Surrogate-model predictions

Si, Cuᵢ–Se_Si center | estimated HSE06 hybrid DFT | pairing energy (Se_Si[0] + Cuᵢ[+] → (Se_Si–Cuᵢ)[+], isolated defects minus complex) 0.64 eV
BN (F4̄3m, No. 216), Oᵢ–W_B center | surrogate HSE06 hybrid DFT (remark: shallow levels aren't counted) | charge-state transition level (+/0) referenced to the VBM 3.5 eV
4H-SiC, Hᵢ–Ru_C center | estimated HSE06 hybrid DFT (remark: shallow levels aren't counted) | charge-state transition level (2+/+) referenced to the VBM 1.09 eV
zircon (ZrSiO₄), Fᵢ–Cᵢ center | ML-HSE06 hybrid DFT | pairing energy (Cᵢ[4+] + Fᵢ[−] → (Cᵢ–Fᵢ)[3+], isolated defects minus complex) 2.46 eV
zinc-blende InP (F-43m), Se on P's site next to interstitial Cl | ML-HSE06 hybrid DFT (remark: shallow levels aren't counted) | charge-state transition level (2+/0) referenced to the VBM 0.47 eV
2H-MoS₂ (P6₃/mmc, No. 194), Liᵢ–Se_S center | ML-HSE06 hybrid DFT | pairing energy (Fermi level at the valence band maximum, isolated defects minus complex) -0.08 eV
InGaZnO₄ (P2/m, No. 10), La_Ga–Al_Ga center, ordered alloy phase | surrogate HSE06 hybrid DFT | pairing energy (Al_Ga[0] + La_Ga[2+] → (Al_Ga–La_Ga)[2+], isolated defects minus complex) 0.11 eV
monoclinic ZrO₂ (P2₁/c, No. 14), S_O–Al_Zr center | ML-estimated HSE06 hybrid DFT | pairing energy (Al_Zr[−] + S_O[0] → (Al_Zr–S_O)[−], isolated defects minus complex) 1.24 eV